These calculated values have been blurred a little, so none is exact

At the approximate HSE level, Mg on Zr's site in monoclinic ZrO2 (space group P21/c) (remark: the host may rearrange around Mg_Zr(+1)) shows a donor level (+/0) above E_v of 0.23 eV.